Machine-learning estimates, not calculations

* film of ScN (100) (Fm-3m) on CaHBr (001) (P4/nmm): ML-r²SCAN+rVV10 work of separation 0.3 J/m2
* Pm-3m NdZn(110) on I4/mmm TiAl3(112): ML-r²SCAN+rVV10 work of separation 2.42 J/m2
* film of BaNb4O6 (001) (P4/mmm) on PdCoO2 (0001) (R-3m): ML-r²SCAN+rVV10 work of separation 3.24 J/m2
* P63/mcm Sc5Si3(10-10) on P21/m Bi2In4S9(001): ML-r²SCAN+rVV10 (remark: this method failed a lab check: work of separation) work of separation 2.92 J/m2
* Pm-3m LaPd3(100) on I4/mcm CuAl2(211): ML-r²SCAN+rVV10 work of separation 3.75 J/m2
* P42/mnm RuO2(100) on Pm-3m Ti3InN(100): ML-r²SCAN+rVV10 work of separation 5.22 J/m2
* film of ScAuSn (110) (F-43m) on BiO2 (11-1) (C2/c): ML-r²SCAN+rVV10 work of separation 3.19 J/m2
* film of InGaO3 (0001) (P6_3/mmc) on AgAlTe2 (103) (I-42d): ML-r²SCAN+rVV10 work of separation 1.31 J/m2
* Pnma Sb2S3(100) on F-43m GaN(110): ML-r²SCAN+rVV10 work of separation 0.63 J/m2
* film of TaIr3 (100) (Pm-3m) on Pd3Te2 (021) (Cmcm): ML-r²SCAN+rVV10 work of separation 4 J/m2
* I4/mcm Ta2Si(112) on P-62m TaN(11-20): ML-r²SCAN+rVV10 work of separation 3.35 J/m2
* film of Cu3Al (100) (Pmmn) on VTc (110) (Pm-3m): ML-r²SCAN+rVV10 work of separation 4.01 J/m2
* TiN (001)/C (110) (diamond structure): ML-r²SCAN+rVV10 (remark: this method failed its lab check) work of separation 2.77 J/m2
* Al (111)/Ti2N (101) (anti-rutile structure): ML-r²SCAN+rVV10 (remark: this method has passed no lab check, and failed one on pairs that react) work of separation 2.67 J/m2
* film of Ti (0001) (P6_3/mmc) on Cs2TeBr6 (111) (Fm-3m): ML-r²SCAN+rVV10 (remark: this method failed a lab check: work of separation) work of separation 1.77 J/m2
* film of W5Si3 (110) (I4/mcm) on SiO2 (110) (I-42d): ML-r²SCAN+rVV10 (remark: this method failed a lab check: work of separation) work of separation 2.06 J/m2
* film of Fe (110) (Im-3m) on Pd16S7 (110) (I-43m): ML-r²SCAN+rVV10 work of separation 3.45 J/m2
* film of TbMg (111) (Pm-3m) on Al2O3 (01-12) (R-3c): ML-r²SCAN+rVV10 (remark: this method failed a lab check: work of separation) work of separation 1.84 J/m2
* Pt3Sn(111) on SrF2(111) (fluorite structure): ML-r²SCAN+rVV10 (remark: this method failed a lab check: a work of adhesion's change between two substrates) work of separation 0.46 J/m2
* film of SnF3 (111) (Fm-3m) on HfO2 (111) (Fm-3m): ML-r²SCAN+rVV10 work of separation 0.51 J/m2
* film of ScSe (100) (Fm-3m) on SiSe2 (010) (Ibam): ML-r²SCAN+rVV10 (remark: this method failed a lab check: work of separation) work of separation 0.37 J/m2
* film of CuAl2 (101) (I4/mcm) on CrB (010) (Cmcm): ML-r²SCAN+rVV10 work of separation 4.16 J/m2
* film of SrPd2 (111) (Fd-3m) on ScPO4 (110) (I4_1/amd): ML-r²SCAN+rVV10 (remark: this method failed a lab check: work of separation) work of separation 1.2 J/m2
* film of SrN2O6 (110) (Pa-3) on CeO2 (110) (Fm-3m): ML-r²SCAN+rVV10 work of separation 0.64 J/m2
* film of Cu (100) (Fm-3m) on AgGaS2 (103) (I-42d): ML-r²SCAN+rVV10 (remark: this method failed a lab check: work of separation) work of separation 1.75 J/m2
* film of YbHg (110) (Pm-3m) on NbIr3 (100) (Pm-3m): ML-r²SCAN+rVV10 work of separation 3.34 J/m2
* film of NdPt2 (110) (Fd-3m) on HfMo2 (110) (Fd-3m): ML-r²SCAN+rVV10 work of separation 4.77 J/m2
* film of Mg2Ge (110) (Fm-3m) on BiAlO3 (11-20) (R3c): ML-r²SCAN+rVV10 work of separation 1.99 J/m2
* RuAl (110)/TiAl-terminated Ti3AlC (001) (antiperovskite structure): ML-r²SCAN+rVV10 (remark: this method has passed no lab check, and failed one on pairs that react) work of separation 3.93 J/m2
* film of TiC (100) (Fm-3m) on Ag3Sn (001) (Pmmn): ML-r²SCAN+rVV10 work of separation 1.6 J/m2
* film of HfO2 (111) (P2_1/c) on InNbO4 (11-1) (P2/c): ML-r²SCAN+rVV10 work of separation 2.63 J/m2
* film of Hf3Si2 (100) (P4/mbm) on LaMg (110) (Pm-3m): ML-r²SCAN+rVV10 work of separation 2.46 J/m2